Surrogate-model predictions

Calculations on tetragonal Nb3Si2 (100) covered by cubic MgAg (110) with surrogate r2SCAN+rVV10 yield an interface separation energy of 2.34 J m-2.
Calculations on I-42d MgGeP2(110) on Pnma BaCu2S2(100) with surrogate r2SCAN+rVV10 yield an interface separation energy of 1.36 J m-2.
With surrogate r2SCAN+rVV10, we obtain for hexagonal Zr3Al3C5 (0001) covered by cubic Co2MnSi (111) an interface separation energy of 3.39 J m-2.
With surrogate r2SCAN+rVV10, we obtain for tetragonal Ti5Si4 (101) covered by body-centered tetragonal indium (001) an interface separation energy of 2.15 J m-2.